These calculated values have been blurred a little, so none is exact

aluminum oxide Al2O3 (No. 167), migration of the helium interstitial, corundum, charge state 0
functional: approximate DFT (r2SCAN)
migration barrier in all three dimensions: 2.14 eV

AsB (No. 216), diffusion of arsenic-site tellurium via arsenic vacancies, zinc-blende, charge state -2
functional: approximate DFT (r2SCAN)
remark: In r2SCAN the search met a form with two or more host atoms on other elements' sites, 8.0 eV under the path's top; The r2SCAN search in 64 sites also met a path whose top is at only about 7.8 eV; The program warned of excitonic_instability at the lowest form or on the highest hop, so an electronic state may not be the lowest
migration barrier in all three dimensions: 9.08 eV